glassy Al26.2Hf7.7La4.6O61.5; ML-r2SCAN with HSE06's shift (remark: a learned potential made the glass; this method failed a lab check); predicted Tauc gap: 6.05 eV
glassy GeSbTeSe (atomic ratio Ge:Sb:Te:Se = 10:7:8:75); ML-r2SCAN with HSE06's shift (remark: a learned potential made the glass; this method failed a lab check); predicted Tauc gap: 1.32 eV
amorphous Nb50Ga37Ti13 oxide; ML-r2SCAN with HSE06's shift (remark: a learned potential made the glass; this method failed a lab check); predicted Tauc gap: 4.29 eV
glassy SiAsSbSe (atomic ratio Si:As:Sb:Se = 13:12:10:65); ML-r2SCAN with HSE06's shift (remark: a learned potential made the glass; this method failed a lab check); predicted Tauc gap: 1.77 eV
amorphous Hf59Au22Mg19 oxide; ML-r2SCAN with HSE06's shift (remark: a learned potential made the glass; this method failed a lab check); predicted Tauc gap: 4.06 eV
amorphous Si71Al23Y6 oxynitride with 30% N; ML-r2SCAN with HSE06's shift (remark: a learned potential made the glass; this method failed a lab check); predicted Tauc gap: 5.32 eV
glassy Zr14.7Al8.9Hf6.8Nb3.8O65.8; ML-r2SCAN with HSE06's shift (remark: a learned potential made the glass; this method failed a lab check); predicted Tauc gap: 4.57 eV
amorphous Sr60Si40 oxide; ML-r2SCAN with HSE06's shift (remark: a learned potential made the glass; this method failed a lab check); predicted Tauc gap: 5.48 eV
amorphous S71W19Sn10 oxide; ML-r2SCAN with HSE06's shift (remark: a learned potential made the glass; this method failed a lab check); predicted Tauc gap: 4.26 eV
glassy GaAsSbS (atomic ratio Ga:As:Sb:S = 47:21:4:28); ML-r2SCAN with HSE06's shift (remark: a learned potential made the glass; this method failed a lab check); predicted Tauc gap: 1.16 eV
amorphous Sb60Se23S14Ge3; ML-r2SCAN with HSE06's shift (remark: a learned potential made the glass; this method failed a lab check); predicted Tauc gap: 0.51 eV
melt-quenched amorphous Te0.56Ca0.44O1.56; ML-r2SCAN with HSE06's shift (remark: a learned potential made the glass; this method failed a lab check); predicted Tauc gap: 3.84 eV